Output of a DFT surrogate for possibly hypothetical materials (not simulated directly):

formula	space group	case	theory	remark	transition level above valence band (0/-1) [eV]
BaGeO₃	No. 2	Oᵢ defect	ML-hybrid DFT (HSE06)	further charges may be stable	2.7
barium zinc tin sulfide (BaZnSnS₄)	No. 43	vanadium-on-Sn substitution	ML-r²SCAN+rVV10 with HSE06 band edges	further charges may be stable	2.2
silver zinc aluminum telluride (AgZn₂AlTe₄)	No. 121	Cr_Te defect	ML-r²SCAN+rVV10 with HSE06 band edges	further charges may be stable	0.9
cesium sodium scandium fluoride (Cs₂NaScF₆)	No. 225	vanadium-on-Na substitution	ML-r²SCAN with HSE06 band edges	further charges may be stable	8.0
CaGeSiO5	C2/c	Co on Si's site	ML-DD-RSH-CAM	further charges may be stable	2.7
NiNb2O6	P42/mnm	interstitial Nb	ML-r²SCAN with HSE06 band edges	further charges may be stable	3.3
aluminum selenide (Al₂Se₃)	No. 9	B_Se defect	ML-hybrid DFT (HSE06)	further charges may be stable	1.0
strontium tungsten oxide (SrWO₄)	No. 88	Hᵢ defect	ML-DD-RSH-CAM	further charges may be stable	6.0